P4mm PbTiO3(210) on Pm-3m BaSnO3(100); ML-r2SCAN+rVV10 with HSE06 band edges; valence band discontinuity ΔE_v (positive if higher in PbTiO3) 1.40 eV
Fm-3m Ag(111) on I41/a SrMoO4(112); ML-r2SCAN+rVV10 (remark: this method failed a lab check); ideal work of separation (W_sep) 0.59 J m⁻²
β-Al1.5In0.5O3/β-Al0.25In0.5Ga1.25O3 on β-Al0.25Ga1.75O3(001); an ML model of a dielectric-dependent hybrid + spin-orbit coupling (remark: this method failed a lab check); valence band discontinuity ΔE_v (positive if higher in β-Al1.5In0.5O3) -0.46 eV
GeO3S (space group No. 11), (100) facet; ML-r2SCAN+rVV10; valence band maximum below the vacuum level 6.58 eV
AsSnTe2Zr2 (space group No. 115); ML-r2SCAN; predicted band gap E_g 0.00 eV
Ag4Ca16Sn4Zn3 (space group No. 10); ML-r2SCAN; electrical resistivity at 300 K 100 μΩ cm
β-Al1.25Ga0.75O3/β-Ga2O3 heterojunction (substrate: β-Al0.25Ga1.75O3(010)); an ML model of a dielectric-dependent hybrid + spin-orbit coupling (remark: this method failed a lab check); valence band discontinuity ΔE_v (positive if higher in β-Al1.25Ga0.75O3) -0.06 eV
KIrSb (space group P42/mcm), (100) surface; ML-r2SCAN+rVV10; surface energy per unit area 0.39 J m⁻²